Neural-network predictions:

[an ML model of a learned potential] amorphous TiO2-SiO2-La2O3-Y2O3 (molar ratio 41.7:39.3:12.5:6.5): density = 4.28 g/cm³
[an ML model of a learned potential] amorphous Se70Si17Te13: density = 3.86 g/cm³
[an ML model of a learned potential] amorphous La48Si36Sc16 oxynitride with 35% N: density = 4.93 g/cm³
[an ML model of a learned potential] amorphous Si72La21Sc7 oxynitride with 31% N: density = 3.64 g/cm³
[an ML model of a learned potential] amorphous Se39Sb32Ge17As12: density = 5.12 g/cm³
[an ML model of a learned potential] amorphous Al2O3-Y2O3-La2O3 (19 mol% Y2O3 and 11 mol% La2O3, balance Al2O3): density = 3.89 g/cm³
[an ML model of a learned potential] amorphous Si0.92Al0.08O1.24N0.48: density = 2.53 g/cm³
[an ML model of a learned potential] amorphous GeO2-Y2O3-Sc2O3 (molar ratio 85.1:11.5:3.4): density = 3.88 g/cm³
[an ML model of a learned potential] amorphous As51Al49 oxynitride with 28% N: density = 3.68 g/cm³
[an ML model of a learned potential] amorphous Sb56Se36S8: density = 5.41 g/cm³
[an ML model of a learned potential] amorphous As29Ge20Te51: density = 5.17 g/cm³
[an ML model of a learned potential] amorphous S81Y19 oxynitride with 37% N: density = 3.56 g/cm³